1. Cr2GaO8Tl in C2/m, No. 12, Ba_Tl: ML-hybrid DFT (HSE06) (remark: further charges may be stable) (0/+1) defect level above the top of the valence band 2.3 eV
2. Ag3AuSe2 in I4132, As on Se's site: ML-DD-RSH-CAM (remark: further charges may be stable) (0/+1) defect level above the top of the valence band 0.1 eV
3. Ge2In6O9Pt in Fm-3m, No. 225, F_O: ML-r²SCAN with HSE06 band edges (remark: further charges may be stable) (0/+1) defect level above the top of the valence band 2.6 eV
4. CaO (calcium oxide) in Fm-3m, No. 225, Cl_O: ML-r²SCAN with HSE06 band edges (remark: further charges may be stable) (0/+1) defect level above the top of the valence band 5.3 eV
5. BaSe3 (barium triselenide) in P-421m, No. 113, I_Se: ML-hybrid DFT (HSE06) (remark: further charges may be stable) (0/+1) defect level above the top of the valence band 1.0 eV
6. Nb2Se9 in P-1, No. 2, Cl_Se: ML-hybrid DFT (HSE06) (remark: further charges may be stable) (0/+1) defect level above the top of the valence band 0.2 eV
7. K2SrMgP6O18 in Cmcm, interstitial K: ML-DD-RSH-CAM (remark: further charges may be stable) (0/+1) defect level above the top of the valence band 8.8 eV
8. GaNOZn in Pca21, No. 29, Si_Ga: ML-r²SCAN with HSE06 band edges (remark: further charges may be stable) (0/+1) defect level above the top of the valence band 2.6 eV
9. NiO2 (nickel dioxide) in P-3m1, No. 164, S_O: ML-hybrid DFT (HSE06) (remark: further charges may be stable) (0/+1) defect level above the top of the valence band 1.0 eV
10. BiBrO3Ti in C2/m, No. 12, Bi_Ti: ML-r²SCAN with HSE06 band edges (remark: further charges may be stable) (0/+1) defect level above the top of the valence band 1.1 eV
11. HfSn3O8 in P2, interstitial O: ML-r²SCAN with HSE06 band edges (remark: further charges may be stable) (0/+1) defect level above the top of the valence band 1.2 eV
12. TiV2WO10 in P-62m, O vacancy: ML-hybrid DFT (HSE06) (remark: further charges may be stable) (0/+1) defect level above the top of the valence band 3.4 eV